# Machine-learning estimates

Task: estimate the ML-r²SCAN and r²SCAN+rVV10 result for KLiThBr6 [P-31c].
Answer: electronic permittivity 3.0